Approximate values: calculated results with some random noise added.

Turning to Al substituting for Ge or Si at the Si0.5Ge0.5/Si(110) heterointerface (1.19 x 10^14 cm^-2) (remark: the alloy is an ordered stand-in), the approximate HSE06 segregation energy from bulk Si0.5Ge0.5 amounts to 0.07 eV.
Approximate r2SCAN predicts the segregation energy from bulk InP for Sn substituting for Al or In at the In0.5Al0.5As/InP(001) interface (1.43 x 10^14 cm^-2) to be -0.1 eV.
System: the GaP/Si(001) heterojunction with Mg replacing an interfacial Si atom (0.84 x 10^14 cm^-2); functional: approximate r2SCAN; segregation energy relative to bulk silicon: -1.93 eV.
The short answer is that the approximate r2SCAN segregation energy relative to bulk germanium for nitrogen substituted for germanium or silicon at the interface of Ge grown on Si(111) (1.95 x 10^14 cm^-2) (remark: another sort of site lies lower) is about -0.57 eV.
In the case of F_i at the Al0.5Ga0.5As/GaAs(001) heterointerface (1.56 x 10^14 cm^-2), the segregation energy from bulk GaAs from approximate HSE06 is about -0.92 eV.
Here the segregation energy relative to bulk germanium for tellurium substituted for germanium or silicon at the interface of Ge grown on Si(110) (1.59 x 10^14 cm^-2) is given by approximate r2SCAN as about 0.11 eV.
Approximate r2SCAN predicts the segregation energy relative to bulk germanium for H as an interstitial at the interface of Si0.5Ge0.5 on Ge(001) (1.55×10¹⁴ per cm²) (remark: the alloy is an ordered stand-in) to be -0.14 eV.
Evaluating the segregation energy relative to bulk germanium for nitrogen substituted for germanium or silicon at the interface of Ge grown on Si(001) (1.69 x 10^14 cm^-2) (remark: another sort of site lies lower) with approximate HSE06 gives about -0.47 eV.
Checked the approximate r2SCAN segregation energy from bulk In0.25Ga0.75N for Sc substituting for Ga or In at the In0.25Ga0.75N/GaN(0001) interface (0.95 x 10^14 cm^-2) (remark: a nearly equal site gives another shift) and got -0.05 eV.
We consider AlAs on (001) GaAs with Te substitution for As at the interface (0.78 x 10^14 cm^-2), for which the approximate r2SCAN segregation energy from bulk GaAs is 0.1 eV.
For the segregation energy from bulk GaAs for Te in place of As at the interface of In0.25Ga0.75As on GaAs(001) (1.56×10¹⁴ per cm²), the approximate HSE06 value is about -0.06 eV.
With exchange and correlation described by approximate r2SCAN, the segregation energy from bulk Si0.75Ge0.25 for Cl as an interstitial at the interface of Si0.75Ge0.25 on Si(001) (1.69×10¹⁴ per cm²) (remark: the alloy is an ordered stand-in) is 0.1 eV.
The predicted segregation energy from bulk GaAs for Bi in place of As at the interface of AlAs on GaAs(001) (0.78×10¹⁴ per cm²), using approximate r2SCAN, is about 0.05 eV.
The entry for Fe substituting for Al or Ga at the AlN/GaN(0001) interface (2.85 x 10^14 cm^-2) records the approximate r2SCAN segregation energy from bulk GaN as about -0.1 eV.
The approximate HSE06 segregation energy from bulk In0.5Al0.5As for Be substituting for Al or In at the In0.5Al0.5As/InP(001) interface (1.43 x 10^14 cm^-2) is -0.05 eV.
The segregation energy from bulk GaN that approximate r2SCAN assigns to F_i at the In0.25Ga0.75N/GaN(0001) heterointerface (2.85 x 10^14 cm^-2) is -0.61 eV.
The table lists the approximate HSE06 segregation energy from bulk GaSb for InAs on (001) GaSb with Be substitution for Ga at the interface (1.33 x 10^14 cm^-2) as about -0.05 eV.
If you need the segregation energy relative to bulk germanium for F as an interstitial at the interface of Si0.5Ge0.5 on Ge(001) (1.55×10¹⁴ per cm²) (remark: the alloy is an ordered stand-in), approximate r2SCAN gives about -0.25 eV.
